Within ML-r2SCAN+rVV10, Ni₆AlO₈Cl₃ [No. 164] is found to have an unsigned degree of spin polarisation at E_F of 88 %.

KCa₄Sb₃O [No. 140] was studied in ML-r2SCAN + spin-orbit coupling, where its spin-splitting coefficient α_CB equals 0.000 eV Å.

CsKLi₂Mn₂Se₄ [No. 2] was studied in ML-HSE06, where its electronic polarizability equals 30 Å³ per formula unit.

Within ML-r2SCAN+rVV10, Cs₄MgIn₂As₄ [No. 49] is found to have a phonon free energy at 100 K of 9 meV per atom.

Within ML-r2SCAN+U shifted to the HSE06 gap, Mg₂InMo₄PO₁₈ [No. 23] is found to have a maximum theoretical PV efficiency for a 0.5-micrometer-thick absorber (direct absorption only) of 0 %.

Within ML-r2SCAN, CdSn(SbO₄)₂ [No. 12] (300 K) is found to have a median v_g of heat-carrying phonons of 3.1 km s⁻¹.

Within ML-HSE06, BaHgBr₄ [No. 88] is found to have an estimated lowest direct energy gap with spin–orbit effects of 3.3 eV.

Within ML-r2SCAN, BeTl₃BTeO₃ [No. 73] is found to have a universal elastic anisotropy index of 2.0.

Within ML-r2SCAN, Ta8Pd2Co [Cm] is found to have a reflectivity at 550 nm of 60 %.

Within ML-r2SCAN + spin-orbit coupling, Nb₃Ni₅Sb₅ [No. 5] is found to have a coefficient α of the SOC-induced valence-band spin splitting of 0.135 eV Å.

A neutral O vacancy (V(O)) in C₁₅H₈O₄ [No. 2] was studied in ML-r2SCAN+U, where its total magnetic moment change ΔM upon vacancy formation equals 0.01 μ_B.

La₃Rh₂Ge₇ [No. 65] was studied in ML-r2SCAN, where its reflectivity at 633 nm equals 56 %.